# Output of a DFT surrogate for real and hypothetical materials (not first-principles results)

Calculations on YB2/GaSb (100) with ML-r2SCAN with HSE06 band edges (remark: this method failed a lab check) yield a Schottky barrier height for electrons of 0.28 eV. Calculations on Fm-3m Ag(111) on Fd-3m La2Zr2O7(110) with ML-r2SCAN+rVV10 with HSE06 band edges (remark: this method failed a lab check) yield a Schottky barrier height for electrons of 2.28 eV. Calculations on CuIn5S7 (P21/m) with ML-r2SCAN meta-GGA yield an estimated bandgap of 0.46 eV. Calculations on ScTa4NbPb5O19 (Pm) with ML-r2SCAN and HSE06 yield an electronic part of the relative permittivity (ε_el) of 5.28. With ML-r2SCAN meta-GGA, we obtain for a Sr5MgO6(20-1) slab (C2/m) an ionization potential of 3.82 eV. Calculations on NbTa on top of a-HfO2 with ML-r2SCAN meta-GGA (remark: a learned potential made the glass; this method failed a lab check) yield an EWF of 3.74 eV. Calculations on Mn2V2Co6Si7 (R3) with ML-r2SCAN meta-GGA yield an estimated bandgap of 0.00 eV. Calculations on MoTe2 (001) [P21/m] on top of FeAs2 (101) [Pnnm] with ML-r2SCAN+rVV10 with HSE06 band edges (remark: this method failed a lab check) yield a Schottky barrier height for electrons of 0.74 eV.